the junction between SrTiO3 and BiAlO3 (substrate: SrTiO3(001)) was studied in an ML model of a dielectric-dependent hybrid + SOC (remark: this method failed a lab check), where its VBO (SrTiO3 relative to BiAlO3) equals -0.39 eV.
Within ML-r²SCAN+rVV10, HfO2(100) [P42/nmc] covered by Co2FeAl(100) [Fm-3m] (remark: this method failed a lab check) is found to have a separation work of 2.02 J m-2.
Within ML-r²SCAN with HSE06 band edges, interstitial Se in MgCd3Se4 [I-42m] (remark: further charges may be stable) is found to have a trap level Et − Ev (1+/0) of 0.42 eV.
a lead tellurate(001) slab [P21/c] was studied in ML-r2SCAN, where its E_vac − E_VBM equals 6.27 eV.
Within ML-r²SCAN+rVV10, BeSnBi2 [P-1] is found to have a formation energy per atom of 0.11 eV/atom.
TiAl3 deposited on InAlAs2(001) was studied in ML-r2SCAN, where its interface energy equals 0.91 J m-2.
a Pd4Pt11B2Bi12Te2(0001) slab [R-3m] was studied in ML-RPBE, where its E_ads of CO (RPBE) equals -0.21 eV.
Within ML-r²SCAN with HSE06's shift, melt-quenched amorphous Ba0.51La0.49O1.245 (remark: a learned potential made the glass; this method failed a lab check) is found to have an estimated Tauc band gap of 4.13 eV.
Nb6C5 deposited on β-Ga2O3(001) was studied in ML-r²SCAN with HSE06 band edges (remark: this method failed a lab check), where its Ec − EF at the interface equals 0.14 eV.
Within ML-HSE06, Rb2Al4SnTe8 [C2] is found to have an estimated E_gap of 2.27 eV.
Within ML-r²SCAN+U, Sr2MnO4 [I41/acd] is found to have a hole effective mass mp* of 2.27 m0.
Mg(0001) on a Li3PO4(010) (lithiophosphate type) substrate was studied in ML-r²SCAN+rVV10 with HSE06 band edges, where its Ec − EF at the interface equals 3.45 eV.